Wherever a method is named below, the value is a machine-learned estimate of what it would give, not a calculation or measurement. Some random noise has been added.

The value we adopt for the surrogate HSE06 E_b (neutral defects, positive if bound) of C_{F}–Al_{i} in cubic calcium difluoride is 4.41 eV.
Next is As_C–Mg_Si in 4H-carborundum, where surrogate HSE06 puts the pairing energy (neutral defects, positive = bound) at 2.86 eV.
The surrogate HSE06 result for the binding energy (positive if they attract) (between neutral defects) of an Au–N defect pair (Au_Be–N_O) in bromellite (BeO) is 2.47 eV.
The binding energy (positive if they attract) (between neutral defects) obtained with surrogate HSE06 for the H_i–Zr_Zn pair in cubic zinc sulphide is about 2.3 eV.
